ML estimates

Task: estimate the ML-r²SCAN result for La2Ag3Zn (Fmmm).
Answer: rms Fermi velocity 4.71 ×10⁵ m/s